These calculated values have been blurred a little, so none is exact.

For the interface of Al0.25Ga0.75N grown on (0001) GaN, approximate r²SCAN gives the CBO (Al0.25Ga0.75N − GaN) as 0.35 eV.
If you need the (0/-) CTL above the VBM for La on Zr's site next to a vacancy of O in HfZrO4 (Pc, an ordered alloy), approximate r²SCAN gives 3.8 eV.
Checked the approximate r²SCAN with HSE06 band edges p-type barrier height for a Zr3Ir/GaN(000-1) Schottky junction (remark: this method failed its lab check) and got about 2.45 eV.
For a system consisting of a film of ZrS2(0001) on Ag2SiS3(10-1), the approximate r²SCAN+rVV10 with HSE06 band edges CBO (ZrS2 − Ag2SiS3) is about -1.81 eV.
Going by approximate r²SCAN+rVV10 with HSE06 band edges, the CBO (LaN − InGaP2) for a film of LaN(100) on InGaP2(001) [zincblende (100)] should be about -1.59 eV.
When Mg on Ti's site next to Y on Ti's site in anatase TiO2 (I41/amd) is treated with approximate HSE, the E_bind (positive = bound) for E_F at midgap is -0.30 eV.
